# Surrogate-model predictions for known or invented materials (not calculations)

At the ML-r2SCAN meta-GGA level, Be₂CoFe [Fm-3m, No. 225] shows a Young's modulus (Y) of 241 GPa.
At the ML-r2SCAN meta-GGA level, YNi2P3 [I4/mmm] shows a Young's modulus (Y) of 202 GPa.
According to ML-r2SCAN meta-GGA, In₂₀P₁₁N₃₃ [Cmce, No. 64] has a Young's modulus (Y) of 161 GPa.
According to ML-r2SCAN meta-GGA, AgZnCd4Se8 [F-43m] has a Young's modulus (Y) of 32 GPa.
At the ML-r2SCAN meta-GGA level, Pd₆ScCa [P-6m2, No. 187] shows a Young's modulus (Y) of 108 GPa.
At the ML-r2SCAN meta-GGA level, WTe₃O₁₂ [P2, No. 3] shows a Young's modulus (Y) of 145 GPa.
According to ML-r2SCAN meta-GGA, FeZn₆Mg₁₄Li₇ [P-1, No. 2] has a Young's modulus (Y) of 63 GPa.
At the ML-r2SCAN meta-GGA level, Au₉Cu₃Ga₄Zn₈Mg₁₂ [C2/m, No. 12] shows a Young's modulus (Y) of 81 GPa.
According to ML-GGA-PBEsol, Sb2O(TeO4)2 [P41212] has a Young's modulus (Y) of 81 GPa.
According to ML-r2SCAN meta-GGA, SmCuSi3 [Cmmm] has a Young's modulus (Y) of 180 GPa.
At the ML-r2SCAN meta-GGA level, Pt₂Pd₅Sb [I4/mmm, No. 139] shows a Young's modulus (Y) of 125 GPa.
At the ML-r2SCAN meta-GGA level, Ni₂BaO₄ [Pbcm, No. 57] shows a Young's modulus (Y) of 109 GPa.